Estimates, from a fitted model

For each compound: ML-estimated low-frequency dielectric constant; ML-estimated bandgap [eV]; ML-estimated electronic dielectric constant; ML-estimated Debye characteristic temperature [K]; ML-estimated ΔH_f [eV/atom]
Br3KMn 7.6 4.30 3.23 154 -1.57
Ce3GeO8 21.2 3.09 5.1 435 -3.33
Al0.99Co0.01HO2 8.4 6.01 2.88 968 -2.58
AgV0.6Nb0.4O3 21.2 2.24 5.2 279 -1.87
CoMnO6Pr2 18.1 1.22 5.6 406 -2.80
Ba2LaO6Ta 39.7 4.48 4.33 322 -3.41
Ca2O8P2Sr 14.2 7.38 2.93 504 -3.25
F 2.82 6.13 2.24 157 -0.22
BOPZn 10.1 2.55 6.2 539 -1.29
PbSn0.7Ti0.3O3 328 3.38 5.8 325 -1.89
Ca0.99Sr0.01F2 6.9 11.32 2.05 508 -4.24
F3Rb 6.1 3.66 2.26 180 -1.50
Sr1.92Ba0.08MnWO6 (Fm-3m) 24.4 2.34 4.27 403 -2.78
ErO6SbTi 19.1 3.33 4.18 494 -2.88
IMoNaO4 (Fd-3m) 8.7 2.56 3.98 236 -1.73
B2BaO3P2Si 9.2 2.98 4.51 406 -2.05